ML-r2SCAN meta-GGA gives Hg₂AuAlF₆ in C2/m a mean longitudinal polar phonon of 34.1 meV. ML-r2SCAN meta-GGA predicts that Hf₄CrSi₃ in P-1 has a lowest plasmon of 18.7 eV. ML-r2SCAN meta-GGA predicts that GdInO₃ in P6₃cm (temp. 300 K) has an isochoric heat capacity of 2.34 MJ/(m³ K). ML-r²SCAN+rVV10 gives CsMg₄Sb₃ in P4/mmm a hole density of states mass of 1.81 m_e. ML-r2SCAN meta-GGA predicts that ZrPtScN in F-43m has an interband ε2 (2 eV) of 8.7. ML-r2SCAN meta-GGA predicts that CaIr3In in Pmmn has a states at Fermi level with spin-orbit coupling of 0.65 per eV per atom. ML-r2SCAN meta-GGA gives Zr₈Mn₉Cu₃Pd₃ in I4/mcm a colour CIELAB (L*) of 79.1. ML-r²SCAN+rVV10 gives TaS3 in C2/m a mean phonon frequency of 253 cm-1. ML-r²SCAN with HSE06 band edges predicts that a H interstitial defect in CaZn₃O₄ in Cm (growth conditions most conducive to defect formation) (remark: further charges may be stable) has a formation energy with Fermi level at valence band top (charge 0) of 1.32 eV. ML-r2SCAN meta-GGA gives Hf₂IrZn in F-43m a longitudinal sound speed of 3.84 km/s. ML-r2SCAN meta-GGA gives Hf2Ti2Ga5Cu2Pt5 in C2 a permittivity at 633 nm (ε1) of 6.3. ML-r²SCAN+rVV10 with HSE06 band edges predicts that the Ir₃Ge₇(110)/CuGaS₂(101) interface (remark: this method failed a lab check) has a hole barrier of 0.98 eV. ML-r2SCAN meta-GGA predicts that TbNiSn in Pnma has an elastic constant (C12) of 54 GPa. ML-r2SCAN meta-GGA gives Cu2MnSnS4 in Pmn21 a vibrational free energy (298 K) of -16 meV/atom. ML-r2SCAN meta-GGA gives Hf₄RhAu in P4/mmm a transverse sound speed of 2.04 km/s. ML-r2SCAN meta-GGA gives AlHf4Rh5 in P4/mmm a reflectance (633 nm) of 47.3 %.